ML-r2SCAN with hybrid band edges predicts that a-Ta0.8Nb0.2O1.52N0.65 on top of 3C-SiC (remark: a learned potential made the glass; this method failed a lab check) has an electron barrier of 0.61 eV.
ML-r2SCAN with hybrid band edges gives a-Ho2Si2O7 on top of GaN (remark: a learned potential made the glass; this method failed a lab check; 4f levels left out) an electron barrier of 2.79 eV.
ML-r2SCAN with hybrid band edges predicts that amorphous Zr0.8Ti0.2O2 on monolayer MoS2 (remark: a learned potential made the glass; this method failed a lab check) has an electron barrier of 1.48 eV.
ML-r2SCAN with hybrid band edges predicts that a-Si0.6Mg0.4O1.6 on top of GaN (remark: a learned potential made the glass; this method failed a lab check) has an electron barrier of 3.32 eV.
ML-r2SCAN with hybrid band edges gives a-Sm0.7Ge0.3O1.35 on top of single-layer MoTe2 (remark: a learned potential made the glass; this method failed a lab check; 4f levels left out) an electron barrier of 2.29 eV.
ML-r2SCAN with hybrid band edges predicts that amorphous La0.6Si0.4O1.7 on Si3Ge (remark: a learned potential made the glass; this method failed a lab check) has an electron barrier of 2.66 eV.
ML-r2SCAN with hybrid band edges gives a-TbO1.29N0.14 on top of InGaP2 (remark: a learned potential made the glass; this method failed a lab check; 4f levels left out) an electron barrier of 1.46 eV.
ML-r2SCAN with hybrid band edges gives a-P0.7Hf0.3O2.35 on top of Si (remark: a learned potential made the glass; this method failed a lab check) an electron barrier of 3.18 eV.